Co6LiP4 (P-3m1, trigonal); ML-r²SCAN; Drude plasma frequency: 2.51 eV
Cr3F9Rb (Amm2, orthorhombic); ML-HSE; predicted VBM–CBM gap: 0.00 eV